Sc6SnS8 (C2/m) by ML-DFT-r2SCAN → reflectance (λ = 633 nm) 19.4 %
Mn2ZnAl (P4mm) by ML-DFT-r2SCAN → reflectance (λ = 633 nm) 55.0 %
TiMn2Al4 (#139) by ML-DFT-r2SCAN → reflectance (λ = 633 nm) 51.6 %
Hf5VZn8FePd9 (R-3) by ML-DFT-r2SCAN → reflectance (λ = 633 nm) 55.8 %